Machine-learning estimates, not calculations

{"formula": "InGaZnO4", "sg": "P2/m", "case": "Be on Zn's site next to Zr on Ga's site, an ordered alloy", "xc": "ML-estimated DFT-HSE06", "pair binding energy for Be_Zn⁰ + Zr_Ga⁺ ⇌ (Be_Zn-Zr_Ga)⁺ (isolated defects minus complex) [eV]": 0.17}